Surrogate-model predictions

6H SiC (0001)B covered by Ti<sub>2</sub>GaC (0001) by surrogate r²SCAN+rVV10 (remark: this method failed a lab check: work of separation) => work of separation W<sub>sep</sub> 6.44 J m-2
Ag<sub>2</sub>MoO<sub>4</sub> (110) covered by TiSe<sub>2</sub> (0001) by surrogate r²SCAN+rVV10 (remark: this method failed a lab check: work of separation) => work of separation W<sub>sep</sub> 0.5 J m-2
WC (10-11) covered by NiAs (10-11) by surrogate r²SCAN+rVV10 => work of separation W<sub>sep</sub> 3.49 J m-2
TaS<sub>3</sub> (10-2) covered by TaN (10-10) (P-6m2) by surrogate r²SCAN+rVV10 => work of separation W<sub>sep</sub> 0.37 J m-2
PdCoO<sub>2</sub> (0001) covered by monoclinic MoO<sub>2</sub> (10-1) by surrogate r²SCAN+rVV10 => work of separation W<sub>sep</sub> 2.69 J m-2
Pt<sub>2</sub>Si<sub>3</sub> (10-10) covered by Ir<sub>3</sub>Si (001) by surrogate r²SCAN+rVV10 => work of separation W<sub>sep</sub> 4.07 J m-2
interface between Sc (0001) and TiB (210) (FeB type) by surrogate r²SCAN+rVV10 (remark: this method has passed no lab check, and failed one on pairs that react) => work of separation W<sub>sep</sub> 3.29 J m-2
I41/amd YSi2(101) on P-3m1 BaMg2Sb2(10-11) by surrogate r²SCAN+rVV10 (remark: this method failed a lab check: work of separation) => work of separation W<sub>sep</sub> 0.97 J m-2
Im-3m Na(110) on Fm-3m TaC(100) by surrogate r²SCAN+rVV10 => work of separation W<sub>sep</sub> 1.01 J m-2
I4/m Zr5Te4(100) on Pm-3n Nb3Sn(100) by surrogate r²SCAN+rVV10 => work of separation W<sub>sep</sub> 1.48 J m-2
CuInS<sub>2</sub> (101) covered by InGaP<sub>2</sub> (100) [zincblende (110)] by surrogate r²SCAN+rVV10 => work of separation W<sub>sep</sub> 0.84 J m-2
La(001) on Al-ended Ta2AlC(0001) (211 MAX structure) by surrogate r²SCAN+rVV10 (remark: this method has passed no lab check, and failed one on pairs that react) => work of separation W<sub>sep</sub> 2.32 J m-2
I41/a BaWO4(112) on P4/nmm TmOI(001) by surrogate r²SCAN+rVV10 => work of separation W<sub>sep</sub> 0.28 J m-2
SrCl<sub>2</sub> (110) covered by LaPd<sub>3</sub> (110) by surrogate r²SCAN+rVV10 (remark: this method failed a lab check: work of separation) => work of separation W<sub>sep</sub> 0.75 J m-2
Cmcm VB(111) on I4/mcm Co2B(211) by surrogate r²SCAN+rVV10 => work of separation W<sub>sep</sub> 5.53 J m-2
BaO (100) covered by AlInN<sub>2</sub> (110) [wurtzite (10-10)] by surrogate r²SCAN+rVV10 => work of separation W<sub>sep</sub> 1.36 J m-2